Estimates from a network trained on simulations for materials that may not exist (not calculations).

We ran ML-r²SCAN+rVV10 on Fm-3m NbN(100) on F-43m ZnS(111)B, fit 2 (remark: this method failed a lab check) and found that its work of separation is 1.20 J/m².

We ran ML-r²SCAN+rVV10 on a tetragonal FeNi(100)/cubic DyH₂(110) junction (remark: this method failed a lab check) and found that its work of separation is 2.64 J/m².

We ran ML-r²SCAN+rVV10 on a cubic LaRu₂(111)/rhombohedral SnSb₂Te₄(0001) junction (remark: this method failed a lab check) and found that its work of separation is 1.87 J/m².

When a cubic Cu₃TaTe₄(110)/TaCoAs(110) [F4̄3m] junction is calculated with ML-r²SCAN+rVV10 (remark: this method failed a lab check), the work of separation is 1.48 J/m².

When a cubic Co₂FeAl(111)/hexagonal Li₃P(0001) junction, lattice match 3 is calculated with ML-r²SCAN+rVV10 (remark: this method failed a lab check), the work of separation is 1.97 J/m².

We ran ML-r²SCAN+rVV10 on an orthorhombic CrB₄(001)/tetragonal Ga₂AsP(112) [zincblende (110)] junction (remark: this method failed a lab check) and found that its work of separation is 1.94 J/m².

When an orthorhombic LaAsTe(001)/cubic Pt(100) junction is calculated with ML-r²SCAN+rVV10 (remark: this method failed a lab check), the work of separation is 2.79 J/m².

We ran ML-r²SCAN+rVV10 on an orthorhombic Y₃Ge₄(001)/orthorhombic ZrPtGe(001) junction, lattice match 2 (remark: this method failed a lab check) and found that its work of separation is 2.79 J/m².